Machine-learning estimates for real and hypothetical materials.

We ran ML-r²SCAN on Rh$_4$Pt$_2$Sn$_2$B (space group I4/mmm, #139) and found that its predicted band gap E$_g$ is 0.00 eV.
When BL HfS$_2$ is calculated with ML-r²SCAN+rVV10 (remark: this method failed a lab check), the W$_{sep}$ is 0.273 J/m².
When BaMg$_4$Ga$_2$ (space group Cmmm, #65) is calculated with ML-r²SCAN, the shear modulus G is 27.4 GPa.
When DyAl$_3$In$_9$Cu$_{13}$O$_{26}$ (space group P$\bar{1}$, #2) is calculated with ML-r²SCAN+U+rVV10, the E$_{form}$ is -1.70 eV/atom.
When 1L BiOI supported on As(0001) is calculated with ML-r²SCAN+rVV10 with HSE06 band edges (remark: this method failed a lab check), the barrier height Φ$_{Bn}$ is -0.18 eV.
When TiIr on AlGaN2(000-1) is calculated with ML-r²SCAN with HSE06 band edges (remark: this method failed a lab check), the barrier height Φ$_{Bn}$ is 1.64 eV.
We ran ML-evGW0 on Ba2O3 (space group P21/c) and found that its predicted band gap E$_g$ is 5.24 eV.
When the InAs/In$_{0.75}$Al$_{0.25}$As$_{0.75}$Sb$_{0.25}$ interface, coherently strained to (001)-oriented InP is calculated with ML-HSE06 with spin–orbit coupling (remark: this method failed a lab check), the E$_v$(InAs) - E$_v$(In$_{0.75}$Al$_{0.25}$As$_{0.75}$Sb$_{0.25}$) is -0.16 eV.
When LiMg$_2$In$_2$Cu (space group P2$_1$/m, #11) is calculated with ML-PBEsol with spin–orbit coupling, the electrical resistivity at 300 K is 14.3 μΩ cm.
When KNbO3/BiScO3 on CaZrO3(001) is calculated with an ML model of a dielectric-dependent hybrid with spin–orbit coupling (remark: this method failed a lab check), the E$_c$(BiScO$_3$) - E$_c$(KNbO$_3$) is 1.26 eV.
When amorphous Si$_{0.65}$Al$_{0.35}$O$_{0.436}$N$_{0.926}$ is calculated with ML-r²SCAN+rVV10 (remark: a learned potential made the glass), the volumetric mass density is 2.99 g cm⁻³.
When K$_2$Ag$_3$AlTe$_4$ (space group C222, #21) is calculated with ML-r²SCAN, the E$_{form}$ is -0.64 eV/atom.
When the (213) surface of W5P3 (space group I4/mcm) is calculated with an ML model of the study of adsorption in HSE06+D4 (starting from r²SCAN's structures), the H adsorption energy (HSE06+D4) is -1.05 eV.
When Ba$_8$As$_4$Br$_3$Cl (space group R$\bar{3}$m, #166) is calculated with ML-r²SCAN+rVV10, the m$_h$ is 4.4 m₀.
We ran ML-r²SCAN with HSE06 band edges on N$_\text{C}$ in α-Mg$_2$C$_3$ (remark: further charges may be stable) and found that its (0/-1) thermodynamic transition level above the valence band edge is 2.18 eV.
We ran an ML model of the study of adsorption in HSE06+D4 (starting from r²SCAN's structures) on the (101) surface plane of CeSrON (space group P4/mmm, #123) and found that its O adsorption energy (HSE06+D4) is -1.47 eV.
When amorphous (SrO)$_{0.51}$(HfO$_2$)$_{0.49}$ is calculated with ML-r²SCAN+rVV10 (remark: a learned potential made the glass), the formation energy per atom is -3.51 eV/atom.
When O$_\text{i}$ in Al$_2$CuAsO$_4$ (space group P1, #1) is calculated with ML-HSE (remark: further charges may be stable), the (0/-1) thermodynamic transition level above the valence band edge is 0.67 eV.
We ran ML-r²SCAN with HSE06 band edges on Y3Si5 on AlGaN2(0001) (remark: this method failed a lab check) and found that its barrier height Φ$_{Bn}$ is 1.28 eV.
We ran ML-GGA-PBEsol on LaInC (space group C2/m, #12) and found that its electrical resistivity at 300 K is 41.3 μΩ cm.
When BL GeTe is calculated with ML-r²SCAN+rVV10 (remark: this method failed a lab check), the W$_{sep}$ is 0.343 J/m².
When CaAl$_2$O(BO$_3$)$_2$ (space group P6$_3$22, #182) is calculated with ML-r²SCAN, the K$_0$ is 107 GPa.
When Ca$_2$Zr$_3$O$_8$ (space group P6$_3$/mmc, #194) is calculated with ML-r²SCAN, the m$_h$ is 2.75 m₀.
When KY2AgS4 (space group Cmcm) is calculated with ML-r²SCAN, the predicted band gap E$_g$ is 1.67 eV.
When a L12 CuAu$_3$(110)/InSe(0001) (P6$_3$/mmc) stack is calculated with ML-r²SCAN+rVV10 (remark: this method failed a lab check), the ideal work of separation is 0.75 J/m².
We ran ML-r²SCAN with HSE06's shift on amorphous (Ta$_2$O$_5$)$_{0.325}$(PbO)$_{0.517}$(TiO$_2$)$_{0.093}$(GeO$_2$)$_{0.066}$ (remark: a learned potential made the glass; this method failed a lab check) and found that its predicted Tauc optical gap is 4.04 eV.
We ran ML-GW (G₀W₀@r²SCAN) on Si$_8$AlC$_8$P (space group P3m1, #156) and found that its predicted band gap E$_g$ is 2.51 eV.
When a dilute Si solute in Ti (space group Pm-3n) is calculated with ML-r²SCAN, the solution enthalpy referenced to the pure solute element is -1.58 eV.
When CrNb2N (space group P4/nmm) is calculated with ML-PBEsol with spin–orbit coupling, the electrical resistivity at 300 K is 29.9 μΩ cm.
When Pd in Al at 600 K is calculated with ML-r²SCAN, the GB segregation free energy is -0.38 eV.
We ran ML-r²SCAN+rVV10 on WP2F (space group P4/nmm) and found that its predicted band gap E$_g$ is 0.00 eV.
We ran ML-r²SCAN+rVV10 on bilayer Nb2PdSe4 (remark: this method failed a lab check) and found that its W$_{sep}$ is 0.385 J/m².